Machine-learning estimates, not calculations

zinc-blende GaAs (F-43m), S substituting for As immediately neighbouring one I atom in place of a host As atom; estimated HSE06; pair binding energy at total charge +1: 0.19 eV
fluorite CaF2, single Ca vacancy with the Mo_Ca substitutional defect as its nearest neighbour; ML-estimated HSE06; binding energy for all-neutral constituents: 8.73 eV
α-quartz GeO2, complex of an Al_Ge substitution and substitutional In on the Ge sublattice; ML-estimated HSE06; binding energy of the neutral pair: 0.77 eV
wurtzite GaN, Mn-on-Ga substitution immediately neighbouring Y occupying one Ga site; ML-estimated HSE06; binding energy (positive if they attract) (Fermi level at the valence band's top): 0.22 eV